Estimated by a model fitted to DFT

We ran ML-predicted HSE06 on an interstitial F atom immediately neighbouring K substituting for Ga in InGaZnO4 [P2/m] (an ordered alloy) (remark: shallow levels aren't counted) and found that its -2/-3 charge-state transition energy above the VBM is 2.01 eV.
When Al on B's site next to interstitial vanadium (V, which isn't a vacancy) in BN [F-43m] is calculated with estimated HSE06, the Eb (Al_{B}× + vanadium_{i}•• -> (Al_{B}-vanadium_{i})••, > 0 is attractive) is 0.23 eV.
When interstitial H and the O interstitial side by side in zinc-blende GaAs is calculated with ML-estimated HSE06 (remark: shallow levels aren't counted), the location of ε(+1/-1) above the valence band edge is 1 eV.
When interstitial C next to interstitial H in wurtzite GaN is calculated with estimated HSE06, the binding energy (positive if they attract) (Fermi level at the valence band's top) is -0.51 eV.